About these data: all values are estimated by a machine-learned model of the named method and are neither calculated nor measured. Some random noise has been added.

ML-predicted HSE06 pair binding strength (energy by which the neutral pair lies below its separate neutral constituents) for the Y_Ge substitutional defect immediately neighbouring one S atom in place of a host Ge atom in Ge (Fd-3m): about 2.8 eV.
Estimated pair stabilization energy (energy saved by combining two neutral defects into a neutral complex) for a single Cl interstitial next to a single H atom replacing Si in silicon (ML-predicted HSE06): 3.3 eV.
With ML-predicted HSE06, the binding energy (energy released when two neutral defects form a neutral pair) for a pair of adjacent defects in Si comprising a single Mn interstitial and Y on the Si sublattice is 2.03 eV.
Turning to a single Cu interstitial added to a monovacancy with four Zn substituted in its first shell in silicon, the ML-predicted HSE06 interstitial trapping energy (energy before capture minus energy after, neutral charge states throughout) amounts to about 2.06 eV.
Within the ML-predicted HSE06 approximation, the total vacancy-dopant binding energy for a single As2V defect in Ge (remark: all defects neutral) takes the value 2.8 eV.
For the interstitial trapping energy (energy before capture minus energy after, neutral charge states throughout) of a vacancy with two B on neighbouring lattice sites in silicon with one vanadium atom in an interstitial position attached, ML-predicted HSE06 yields about 3.5 eV.
When SiGe, ordered as zinc blende (the real alloy is random) containing one Ga atom in place of a host Ge atom and Fe on the Si sublattice as nearest neighbours is treated with ML-predicted HSE06, the binding energy (cost of moving the two defects far apart, all species neutral) is 0.5 eV.
Using ML-predicted HSE06, we find that the pair binding energy (neutral charge states, negative if unbound) for Se substituting for Ge as a nearest neighbour of Sr at a site normally held by Ge in germanium is about 2.68 eV.
Property: pair binding energy; system: one Pt atom in an interstitial position in the first coordination shell of Ru occupying one Si site in SiGe (remark: all defects neutral); ML-predicted HSE06 value: about 0.8 eV.
Within the ML-predicted HSE06 approximation, the binding energy (neutral pair relative to its separate neutral parts, positive if bound) for SiGe, ordered as zinc blende (the real alloy is random) containing one O atom in place of a host Ge atom and a single Cd atom replacing Ge as nearest neighbours takes the value 1.19 eV.
In the case of an interstitial Ti atom adjacent to a single S interstitial in germanium, the binding energy (separated minus paired, all defects neutral) from ML-predicted HSE06 is 1.0 eV.
Here the pair dissociation energy (energy needed to split the neutral pair into isolated neutral defects) for an extra Cu atom between lattice sites and Co at a site normally held by Ge on neighbouring sites in SiGe, ordered as zinc blende (the real alloy is random) is given by ML-predicted HSE06 as about 1.64 eV.
With exchange and correlation described by ML-predicted HSE06, the defect-pair binding energy for a pair of adjacent defects in SiGe comprising the V_Ge defect and the Cr_Ge substitutional defect (remark: all defects neutral) is about 2.0 eV.
For the pair dissociation energy (energy needed to split the neutral pair into isolated neutral defects) for SiGe, ordered as zinc blende (the real alloy is random) containing substitutional Al on the Ge site and one Ta atom in place of a host Ge atom as nearest neighbours, the ML-predicted HSE06 value is about 1.15 eV.
ML-predicted HSE06 | W at a site normally held by Si and an interstitial Cu atom in adjacent positions in the SiGe, ordered as zinc blende (the real alloy is random) lattice | pair binding energy (neutral charge states, negative if unbound) | 1.2 eV
We report the ML-predicted HSE06 binding energy (separated minus paired, all defects neutral) for an extra Cr atom between lattice sites and an extra H atom between lattice sites in adjacent positions in the Si (Fd-3m) lattice as about 1.5 eV.
If ML-predicted HSE06 is used for the dopant-decorated vacancy SV in germanium after capturing the C interstitial (remark: all defects neutral), the resulting stepwise interstitial binding energy is about 3.03 eV.
When the nearest-neighbour configuration of substitutional In and a single Pt atom replacing Si in Si (Fd-3m) is treated with ML-predicted HSE06, the pair binding energy (energy of the isolated neutral defects minus that of the neutral pair) is 0.92 eV.
